ML-r2SCAN meta-GGA gives Ge and Ni on each other's sites in NiGe [Pm-3m] (charge: 0) a close anti-site pair energy of 1.07 eV.
ML-r2SCAN meta-GGA predicts that the interchange of one Ca atom and one Y atom in CaY2O4 [Pnma, orthorhombic] (charge: 0) has a close anti-site pair energy of 0.79 eV.
ML-r2SCAN meta-GGA predicts that the interchange of one Cu atom and one Pd atom in CuPdGe [P-62m, hexagonal] (charge: 0) has a close anti-site pair energy of 0.27 eV.
ML-r2SCAN meta-GGA predicts that the interchange of one Hf atom and one Sc atom in Sc4HfCu5 [Immm, orthorhombic] (charge: 0) has a close anti-site pair energy of -0.02 eV.
ML-r²SCAN+rVV10 gives P and S on each other's sites in MnPS3 [C2/m] (charge: 0) a close anti-site pair energy of 3.66 eV.
ML-r²SCAN+rVV10 gives Ge and S on each other's sites in Cu2GeTeS2 [Imm2] (charge: 0) a close anti-site pair energy of 1.79 eV.
ML-r²SCAN+rVV10 gives the interchange of one Se atom and one K atom in KPdPSe4 [I4/mcm, tetragonal] (charge: 0) a close anti-site pair energy of 2.71 eV.
ML-r2SCAN meta-GGA predicts that the interchange of one Pt atom and one Pd atom in IrPd2Pt [P4mm, tetragonal] (charge: 0) has a close anti-site pair energy of -0.05 eV.